Machine-learning estimates for real and hypothetical materials (not calculations)

ML-r²SCAN run on orthorhombic Sb1 Ti6 V1 (#38) finished: interband ε2 (1.25 eV) = 33.1
ML-r²SCAN run on CeNi2 (Fd-3m), neutral Ni vacancy, Ni-rich finished: unrelaxed formation energy = 1.80 eV